Estimates, from a fitted model

Columns: ML-estimated fundamental gap [eV]; ML-estimated characteristic Debye temperature [K]; ML-estimated enthalpy of formation [eV per atom]; ML-estimated Young's modulus E [gigapascals]
Ru0.95Ta0.05S1.96 | 1.41 523 -0.71 300
KSb(SeO4)2 | 4.02 263 -1.3 43.0
In0.92Ga0.08As | 0.48 247 -0.29 73
PrBaCuSe3 (space group Cmcm) | 1.91 218 -1.8 65
RbTiVO5 | 2.46 430 -2.8 108
GeHgS | 1.19 140 -0.21 25.0
Lu2V1.94P0.06O7 | 1.57 455 -3.2 224
Mg2Pb0.5In0.5 | 0.26 246 -0.17 54
BaCaMo2O8 | 4.43 333 -2.7 79
BaAg2CoO4 | 1.03 239 -1.3 68
Hg2SiS4 | 2.54 189 -0.50 46.4
ErV3FePO13 | 2.08 449 -2.6 114
Li2Co2GeS6 | 1.61 315 -0.78 57
MoBi2(PbO2)6 | 2.81 186 -1.4 46.1
AlGaSeO2 | 3.29 365 -2.2 92
K2Hg3Si0.1Ge1.9Se8 (space group Aea2) | 2.04 147 -0.57 27.8
In0.09Ga0.91N | 2.94 591 -0.65 257
Rb4SiSe4 | 2.83 144 -1.3 18.0
BTe18Cl9.92Br0.08F5 | 1.55 139 -0.68 19.1
AgIn5Te5.6S2.4 | 0.94 171 -0.46 37.5
Cu2ZnSn0.24Ge0.76S4 | 1.96 337 -0.58 88
MgLi2SnS4 | 3.22 316 -1.2 42.8
PbMg6Si10 | 0.54 387 -0.04 78
BaGdAgO3 | 3.41 272 -2.6 94